Values estimated by a neural network for real and hypothetical materials.

[ML-r2SCAN] tetragonal YTiAs (space group No. 139): bulk modulus B0 = 98 GPa
[ML-PBEsol] trigonal Mg2InN (space group No. 164): bulk modulus B0 = 62 GPa
[ML-r2SCAN] tetragonal La2YMgC (space group No. 123): bulk modulus B0 = 54 GPa
[ML-r2SCAN] hexagonal BaLaGe6 (space group No. 187): bulk modulus B0 = 56 GPa
[ML-r2SCAN] KV12Zr8Se8 (space group P63/mmc): bulk modulus B0 = 89 GPa
[ML-r2SCAN] tetragonal Sn5AsO4 (space group No. 139): bulk modulus B0 = 64 GPa
[ML-r2SCAN] Mg4Ga2Sn3 (space group P-1): bulk modulus B0 = 48.9 GPa
[ML-r2SCAN] TlRuTeO6 (space group P312): bulk modulus B0 = 62 GPa